Sr₄Nb₂SnTeW₂O₂₀ (space group C2, No. 5) by ML-DFT (r2SCAN) (remark: without LO-TO splitting) → highest-frequency Γ mode without LO–TO splitting 868 cm-1
Ba₃MgGe₂O₈ (space group P3̄, No. 147) by ML-DFT (r2SCAN) (remark: without LO-TO splitting) → highest-frequency Γ mode without LO–TO splitting 825 cm-1